# Machine-learning estimates for real and hypothetical materials

* lithium triborate (#33): ML-DFT-r2SCAN vibrational free energy F_vib at T = 298 K 112 meV per atom
* Ba3Be3Sb2P7 (#7): ML-r2SCAN+rVV10 vibrational free energy F_vib at T = 298 K -2 meV per atom
* HfFe6Ga4 (#166): ML-DFT-r2SCAN vibrational free energy F_vib at T = 298 K -13 meV per atom
* Mg2NiH5 (#129): ML-DFT-r2SCAN vibrational free energy F_vib at T = 298 K 127 meV per atom
* SrRh (#194): ML-r2SCAN+rVV10 vibrational free energy F_vib at T = 298 K -52 meV per atom
* Ce3FeGaS7 (P63): ML-DFT-r2SCAN vibrational free energy F_vib at T = 298 K -17 meV per atom
* Cs6Bi4As6Pd3Au6 (#2): ML-DFT-r2SCAN vibrational free energy F_vib at T = 298 K -78 meV per atom
* PdMn2O6 (C2/c): ML-DFT-r2SCAN vibrational free energy F_vib at T = 298 K 62 meV per atom